Estimates from a network trained on simulations.

- Sb-Se-Te-As-Ge glass (19 at.% Se, 18 at.% Te, 17 at.% As and 17 at.% Ge, balance Sb): ML-r2SCAN+D3 (remark: a learned potential made the glass) formation energy 0.00 eV/atom
- LaDyAl₂O₆ (Pmn2₁, No. 31), (121) surface: ML-r2SCAN (remark: 4f levels left out) ionization energy 6.49 eV
- titanium tantalum oxide glass (Ti₀.₇₄Ta₀.₂₆O₂.₁₃): ML-r2SCAN+rVV10 (remark: a learned potential made the glass) formation energy -3.22 eV/atom
- 3C-SiC(001) with a ScPd overlayer: ML-r2SCAN with HSE06 band edges (remark: this method failed a lab check) electron barrier 0.44 eV
- Ba3SrS4O16 (I-42m): ML-r2SCAN electronic permittivity by r2SCAN 2.59
- hafnium silicon magnesium aluminum oxide glass (Hf₀.₅Si₀.₃₂Mg₀.₀₉Al₀.₀₉O₁.₈₆₅): ML-r2SCAN (remark: a learned potential made the glass) static dielectric constant 11.4
- Ce₁₅Ti₃AlSi₁₃Sn (Fm3̄m, No. 225): ML-r2SCAN estimated band gap 0.00 eV
- LaCr₂Al₂₀ (Fd3̄m, No. 227): ML-r2SCAN shear modulus 59 GPa